Calculated results with some random noise added

## tetragonal SrTiO3, V_Sr vacancy
approximate HSE06 results
remark: sensitive to the host's soft mode; the perfect host can distort, which the reference lacks; the host may rearrange around v_Sr(0)
0/-2 transition level relative to the CBM (downward): 2.71 eV

## polar orthorhombic HfO2, Sc on Hf's site next to interstitial H
approximate HSE06 results
depth of the +1/0 level below the CBM: 5.11 eV

## HfZrO4 (Pc), nearest-neighbor pair of Ti on the Hf site and Sc at a Hf site, an ordered alloy
approximate HSE06 results
remark: the host may rearrange around Sc_Hf–Ti_Hf(+1)
+1/0 level below the conduction band minimum: 5.41 eV

## α-Al2O3, oxygen interstitial beside an oxygen atom at an interstitial site
approximate HSE06 results
CBM-referenced depth of ε(0/-2): 4.38 eV